P-6m2 NbN(10-11) on Cmc21 Gd3GaO6(110)
functional: ML-r²SCAN+rVV10
remark: this method failed a lab check
work of separation W_sep: 2.25 J/m2

Fm-3m NaCl(100) on P-3m1 Ba5Ta4O15(0001)
functional: ML-r²SCAN+rVV10
remark: this method failed a lab check
work of separation W_sep: 0.42 J/m2

MgBr₂(0001) on RbLaS₂(0001), lattice match 2
functional: ML-r²SCAN+rVV10
remark: this method failed a lab check
work of separation W_sep: 0.12 J/m2

Pnma Ca3SiO(100) on R-3m Bi2Te2S(0001)
functional: ML-r²SCAN+rVV10
remark: this method failed a lab check
work of separation W_sep: 0.86 J/m2

P63/mmc MoSe2(0001) on P21/c La2Si2O7(011)
functional: ML-r²SCAN+rVV10
remark: this method failed a lab check
work of separation W_sep: 0.34 J/m2

Al(100) on SnSe₂(0001), lattice match 2
functional: ML-r²SCAN+rVV10
remark: this method failed a lab check
work of separation W_sep: 1.78 J/m2

Te₂O₅(001) on Zn₃Mo₂O₉(001)
functional: ML-r²SCAN+rVV10
remark: this method failed a lab check
work of separation W_sep: 0.84 J/m2

Pmc21 AlInN2(010) [wurtzite (10-10)] on Fm-3m K2S(110)
functional: ML-r²SCAN+rVV10
remark: this method failed a lab check
work of separation W_sep: 0.89 J/m2